Neural-network predictions for materials that may not exist.

When Fe$_{3}$Ni$_{2}$Cu (P3m1, No. 156) is calculated with ML-r2SCAN meta-GGA, the universal anisotropy is 2.28.

We ran ML-r2SCAN meta-GGA on Sr$_{3}$Ga$_{6}$Ag$_{6}$Ge$_{3}$S$_{19}$ (P2, No. 3) and found that its universal anisotropy is 0.280.

We ran ML-r2SCAN meta-GGA on Ra$_{3}$SrW$_{4}$O$_{16}$ (P-1, No. 2) and found that its universal anisotropy is 1.43.

When Ba$_{2}$RaMoO$_{6}$ (C2/m, No. 12) is calculated with ML-r2SCAN meta-GGA, the universal anisotropy is 5.9.

We ran ML-r2SCAN meta-GGA on Fe$_{3}$Co$_{5}$Ir$_{10}$ (P2/m, No. 10) and found that its universal anisotropy is 0.41.

When Ce2Ru2Ga2C (C2/m) is calculated with ML-r2SCAN meta-GGA, the universal anisotropy is 1.27.

When ScSbTe (P4/nmm) is calculated with ML-r2SCAN+rVV10, the universal anisotropy is 0.69.

When MgAu$_{8}$Zn$_{2}$ (C2/m, No. 12) is calculated with ML-r2SCAN meta-GGA, the universal anisotropy is 1.94.

When RaSrLaBiO$_{6}$ (Pc, No. 7) is calculated with ML-r2SCAN meta-GGA, the universal anisotropy is 0.219.

We ran ML-r2SCAN meta-GGA on Sc2Mg2Mn3 (R-3m) and found that its universal anisotropy is 1.07.

We ran ML-r2SCAN meta-GGA on Nb$_{5}$Rh$_{6}$Au (Immm, No. 71) and found that its universal anisotropy is 0.54.

When Ni$_{20}$FeB$_{14}$ (Fm-3m, No. 225) is calculated with ML-r2SCAN meta-GGA, the universal anisotropy is 0.055.

When RbKO (Pnma) is calculated with ML-r2SCAN+rVV10, the universal anisotropy is 1.59.

When MgAg$_{2}$Co$_{3}$ (P4/mmm, No. 123) is calculated with ML-r2SCAN meta-GGA, the universal anisotropy is 2.14.

When Sr4Fe6WO16 (I-43m) is calculated with ML-r2SCAN meta-GGA, the universal anisotropy is 0.44.

We ran ML-r2SCAN meta-GGA on Ca$_{2}$Fe$_{2}$Ge$_{2}$Ag (C2/m, No. 12) and found that its universal anisotropy is 0.61.

When Sr$_{3}$SnVO$_{7}$ (I4mm, No. 107) is calculated with ML-r2SCAN+U, the universal anisotropy is 0.140.

We ran ML-r2SCAN meta-GGA on Cu$_{2}$Nb$_{3}$Zn$_{2}$ (C2/m, No. 12) and found that its universal anisotropy is 2.84.

We ran ML-r2SCAN meta-GGA on Ta$_{4}$Rh$_{5}$Ir (P-1, No. 2) and found that its universal anisotropy is 0.58.

We ran ML-r2SCAN+rVV10 on ZnBr2 (Pna21) and found that its universal anisotropy is 0.38.

We ran ML-r2SCAN meta-GGA on La$_{2}$Al$_{10}$Zn$_{2}$Ir$_{5}$Rh$_{3}$ (P4/nmm, No. 129) and found that its universal anisotropy is 0.180.

When SrCa2HfTa2Nb12 (P6/mmm) is calculated with ML-r2SCAN meta-GGA, the universal anisotropy is 0.90.

We ran ML-r2SCAN meta-GGA on Y$_{4}$Yb$_{2}$C$_{3}$Te$_{3}$ (C2/c, No. 15) and found that its universal anisotropy is 0.149.

When Mn$_{8}$Zn$_{3}$Mo$_{4}$Rh$_{9}$ (P-42m, No. 111) is calculated with ML-r2SCAN meta-GGA, the universal anisotropy is 0.70.